Machine-learned estimates follow: all values approximate what the named method would give, and none is a calculation or measurement. Some random noise has been added.

Question: For the interface between Cu(111) and Pd<sub>2</sub>Si(10-11) containing an amount of Si equivalent to 0.40 ML (remark: not checked against measurements), what is the impurity-modified work of separation in ML-predicted r2SCAN meta-GGA? Answer: 2.06 J/m^2.
Our ML-predicted r2SCAN meta-GGA estimate of the relaxed work of separation (impurity left on the energetically preferred surface) for a film of Ag(111) on TiN(110) with F at 4.6 atoms per nm² at the interface (remark: not checked against measurements) is 0.2 J/m^2.
The ML-predicted r2SCAN meta-GGA functional places the interfacial work of separation (both surfaces relaxed, impurity retained by the one that binds it more strongly) for Fe(110) on O-terminated PdCoO<sub>2</sub>(0001) with a sheet density of 2.9e14 H atoms per cm² trapped beneath the film (remark: not checked against measurements) at 2.73 J/m^2.
For a system consisting of Co-terminated CoSi(111) covered first with H impurities at 7.0e14 cm⁻² and then with Cu<sub>3</sub>Au(111) (remark: not checked against measurements), the ML-predicted r2SCAN meta-GGA work of adhesion (energy per area to part the interface into relaxed surfaces, leaving the impurity where the energy is lower) is about 1.73 J/m^2.
Property: relaxed separation energy per unit area; system: the RuAl(110)/IrO<sub>2</sub>(110) junction incorporating 1.7 S atoms per square nanometre (remark: this method has passed no lab check, and failed one on pairs that react); ML-predicted r2SCAN+rVV10 value: 2.26 J/m^2.
In this work, the work of adhesion (energy per area to part the interface into relaxed surfaces, leaving the impurity where the energy is lower) for In(101) on C-terminated W<sub>2</sub>C(110) with 1.1e15 atoms/cm² of O trapped beneath the film (remark: this method has passed no lab check, and failed one on pairs that react) at the ML-predicted r2SCAN+rVV10 level is 1.5 J/m^2.
Entry for tungsten carbide-type TaN(10-10) covered first with 6.5 atoms/nm² of N and then with In(101) (remark: not checked against measurements): ML-predicted r2SCAN meta-GGA separation energy per unit area (after relaxation, impurity kept on the side that minimizes the energy) = about 0.6 J/m^2.
The work of separation after relaxation for the La(111)/B-terminated Ta<sub>2</sub>B(001) junction incorporating 1.4e15 S atoms per square centimetre (remark: this method has passed no lab check, and failed one on pairs that react), according to ML-predicted r2SCAN+rVV10, is 0.4 J/m^2.
Next is the Mo(110)/Ni<sub>2</sub>Si(100) boundary decorated with Mg at 12.9 atoms per nm² (remark: this method has passed no lab check, and failed one on pairs that react), where ML-predicted r2SCAN+rVV10 puts the work of separation at 3.3 J/m^2.
For a system consisting of Rh(001) in contact with 4H-type SiC(10-10) across an interface containing O at 8.6 atoms per nm² (remark: this method failed its lab check), the ML-predicted r2SCAN+rVV10 interfacial work of separation (both surfaces relaxed, impurity retained by the one that binds it more strongly) is 2.3 J/m^2.
